formula	space group	method	result
Rb5Ta3Cl2O15	P4/mmm	ML-r2SCAN meta-GGA	hole mass 3.0 m_e
MoP/3C-SiC (110) interface	-	ML-r2SCAN meta-GGA	interface energy 2.6 J/m²
La2O3 (0001) [P-3m1]/CuGaS2 (101) [I-42d] heterointerface	-	ML-r2SCAN+rVV10 with HSE06 band edges	valence offset (film less substrate) -1.7 eV
cubic Ca2Ge	-	ML-r2SCAN meta-GGA	shear modulus 27 GPa